1. trigonal La₂O₂S (0001)/hexagonal MoSe₂ (0001) heterointerface: ML-r²SCAN+rVV10 with HSE06 band edges valence band offset ΔEv (positive if lower in the substrate) -0.45 eV
2. InSe (0001) [P-6m2]/cubic RbCaF₃ (110) heterointerface, coincidence cell 3: ML-r²SCAN+rVV10 with HSE06 band edges valence band offset ΔEv (positive if lower in the substrate) 3.95 eV
3. cubic SrSe (100)/orthorhombic GeSe (100) heterointerface: ML-r²SCAN+rVV10 with HSE06 band edges valence band offset ΔEv (positive if lower in the substrate) -0.63 eV
4. cubic PbTiO₃ (100)/TiO₂ (100) [P4₂/mnm] heterointerface: ML-r²SCAN+rVV10 with HSE06 band edges valence band offset ΔEv (positive if lower in the substrate) 0.71 eV
5. rhombohedral YOF (0001)/orthorhombic InI (010) heterointerface: ML-r²SCAN+rVV10 with HSE06 band edges valence band offset ΔEv (positive if lower in the substrate) -3.02 eV
6. 4H SiC (11-20)/rhombohedral GaF₃ (01-12) heterointerface: ML-r²SCAN+rVV10 with HSE06 band edges valence band offset ΔEv (positive if lower in the substrate) 4.39 eV
7. tetragonal ZnSnP₂ (100)/trigonal BiPO₄ (10-10) heterointerface: ML-r²SCAN+rVV10 with HSE06 band edges valence band offset ΔEv (positive if lower in the substrate) 2.76 eV
8. orthorhombic CuSbS₂ (001)/hexagonal ZnO (11-20) heterointerface: ML-r²SCAN+rVV10 with HSE06 band edges valence band offset ΔEv (positive if lower in the substrate) 1.46 eV
9. tetragonal Ga₂AsP (100) [zincblende (110)]/tetragonal AgGaS₂ (101) heterointerface, coincidence cell 2: ML-r²SCAN+rVV10 with HSE06 band edges valence band offset ΔEv (positive if lower in the substrate) 0.81 eV
10. cubic RbCl (100)/kesterite Cu₂ZnSnS₄ (001) heterointerface: ML-r²SCAN+rVV10 with HSE06 band edges valence band offset ΔEv (positive if lower in the substrate) -2.89 eV
11. β-Mg₂Si (110)/tetragonal CsN₃ (112) heterointerface: ML-r²SCAN+rVV10 with HSE06 band edges valence band offset ΔEv (positive if lower in the substrate) 4.07 eV
12. B1 KI (110)/rhombohedral Sr₂NI (10-14) heterointerface, coincidence cell 2: ML-r²SCAN+rVV10 with HSE06 band edges valence band offset ΔEv (positive if lower in the substrate) -2.15 eV
13. rhombohedral Sb₂Te₃ (0001)/SiC (110) [F-43m] heterointerface: ML-r²SCAN+rVV10 with HSE06 band edges valence band offset ΔEv (positive if lower in the substrate) 1.33 eV
14. orthorhombic RuP₂ (001)/hexagonal LaSeF (10-12) heterointerface, coincidence cell 2: ML-r²SCAN+rVV10 with HSE06 band edges valence band offset ΔEv (positive if lower in the substrate) 1.08 eV
15. tetragonal MgF₂ (110)/tetragonal CuInSe₂ (110) heterointerface, coincidence cell 2: ML-r²SCAN+rVV10 with HSE06 band edges valence band offset ΔEv (positive if lower in the substrate) -5.96 eV
16. monoclinic PbTi₃O₇ (001)/cubic GaAs (111)A heterointerface, coincidence cell 2: ML-r²SCAN+rVV10 with HSE06 band edges valence band offset ΔEv (positive if lower in the substrate) -2.29 eV
17. P63/mmc MoSe2(0001) on P-43m Cu3TaSe4(110): ML-r²SCAN+rVV10 with HSE06 band edges valence band offset ΔEv (positive if lower in the substrate) -0.40 eV
18. 4H SiC (11-20)/hexagonal ZnO (10-10) heterointerface: ML-r²SCAN+rVV10 with HSE06 band edges valence band offset ΔEv (positive if lower in the substrate) 1.61 eV
19. rhombohedral BaTiO₃ (11-20)/cubic SnF₃ (110) heterointerface: ML-r²SCAN+rVV10 with HSE06 band edges valence band offset ΔEv (positive if lower in the substrate) -0.14 eV
20. tetragonal InGaSb₂ (100) [zincblende (110)]/cubic CdTe (111)B heterointerface: ML-r²SCAN+rVV10 with HSE06 band edges valence band offset ΔEv (positive if lower in the substrate) 0.79 eV
21. orthorhombic Pb₃O₄ (110)/cubic HfO₂ (111) heterointerface: ML-r²SCAN+rVV10 with HSE06 band edges valence band offset ΔEv (positive if lower in the substrate) 1.22 eV
22. F-43m AlAs(100) on R-3m LaCuO2(01-12): ML-r²SCAN+rVV10 with HSE06 band edges valence band offset ΔEv (positive if lower in the substrate) 1.85 eV
23. pyrite-type PtAs₂ (100)/cubic InP (110) heterointerface: ML-r²SCAN+rVV10 with HSE06 band edges valence band offset ΔEv (positive if lower in the substrate) 0.48 eV
24. hexagonal CaTa₄O₁₁ (11-20)/olivine-type Ca₂GeO₄ (101) heterointerface, coincidence cell 2: ML-r²SCAN+rVV10 with HSE06 band edges valence band offset ΔEv (positive if lower in the substrate) 0.09 eV
25. orthorhombic LaInO₃ (100)/cubic SnTe (100) heterointerface: ML-r²SCAN+rVV10 with HSE06 band edges valence band offset ΔEv (positive if lower in the substrate) -3.47 eV
26. antifluorite Na₂O (110)/hexagonal MoTe₂ (0001) heterointerface: ML-r²SCAN+rVV10 with HSE06 band edges valence band offset ΔEv (positive if lower in the substrate) -0.33 eV
27. tetragonal Cu₂WS₄ (001)/cubic AlAs (111)A heterointerface: ML-r²SCAN+rVV10 with HSE06 band edges valence band offset ΔEv (positive if lower in the substrate) -1.42 eV
28. cubic Ca₃SnO (110)/monoclinic Cu₂SiS₃ (010) heterointerface: ML-r²SCAN+rVV10 with HSE06 band edges valence band offset ΔEv (positive if lower in the substrate) 1.78 eV
29. SiC (110) [F-43m]/monoclinic As₂Se₃ (010) heterointerface, coincidence cell 2: ML-r²SCAN+rVV10 with HSE06 band edges valence band offset ΔEv (positive if lower in the substrate) -0.82 eV
30. cubic Rb₂O (110)/monoclinic HfSe₃ (001) heterointerface: ML-r²SCAN+rVV10 with HSE06 band edges valence band offset ΔEv (positive if lower in the substrate) -0.02 eV
31. cubic Si (100)/orthorhombic BaBr₂ (100) heterointerface: ML-r²SCAN+rVV10 with HSE06 band edges valence band offset ΔEv (positive if lower in the substrate) 2.87 eV
32. Pnma YScO3(100) on C2/m BiSe2(100): ML-r²SCAN+rVV10 with HSE06 band edges valence band offset ΔEv (positive if lower in the substrate) -2.23 eV